# Approximate values from a learned model for real and hypothetical materials (not simulated directly)

formula	symmetry	method	transverse sound velocity [km s⁻¹]
tetragonal Ca2CoRu3C4	#115	ML-r²SCAN	3.14